Machine-learning estimates, not calculations

According to ML-r2SCAN+rVV10, hexagonal C (0001)/In (001) has an interface separation energy of 0.28 J m⁻².
According to ML-r2SCAN+rVV10, Ba$_2$CaWO$_6$ (001)/CsCl (110) has an interface separation energy of 0.49 J m⁻².
According to ML-r2SCAN+rVV10, HgPo (110)/KErS$_2$ (10$\bar{1}$4) (remark: this method failed a lab check: work of separation) has an interface separation energy of 0.61 J m⁻².
According to ML-r2SCAN+rVV10, Fe$_2$B (001)/triclinic HfZrO$_4$ (001) [baddeleyite (001)] (remark: this method failed a lab check: work of separation) has an interface separation energy of 2.29 J m⁻².
According to ML-r2SCAN+rVV10, CuAu$_3$ (100)/BaAgP (10$\bar{1}$0) (remark: this method failed a lab check: work of separation) has an interface separation energy of 2 J m⁻².
According to ML-r2SCAN+rVV10, TaAs (001)/SrF$_2$ (110) (remark: this method failed a lab check: work of separation) has an interface separation energy of 0.55 J m⁻².
According to ML-r2SCAN+rVV10, Cmcm HfSi2(010) on Fd-3m Ge(100) (remark: this method failed a lab check: work of separation) has an interface separation energy of 2.31 J m⁻².
At the ML-r2SCAN+rVV10 level, Ag$_2$BaS$_2$ (0001)/Sn$_2$S$_3$ (001) shows an interface separation energy of 0.42 J m⁻².
According to ML-r2SCAN+rVV10, Ni$_3$B (010)/HgCdO$_2$ (11$\bar{1}$) (remark: this method failed a lab check: work of separation) has an interface separation energy of 2.21 J m⁻².
According to ML-r2SCAN+rVV10, P42/mnm CrO2(100) on C2/m Al2O3(100) (remark: this method failed a lab check: work of separation) has an interface separation energy of 0.8 J m⁻².
At the ML-r2SCAN+rVV10 level, NiMnSb (100)/InGaAs$_2$ (100) [zincblende (110)] (remark: this method failed a lab check: work of separation) shows an interface separation energy of 1.87 J m⁻².
At the ML-r2SCAN+rVV10 level, NiB (010)/TiGe$_2$ (111) shows an interface separation energy of 2.13 J m⁻².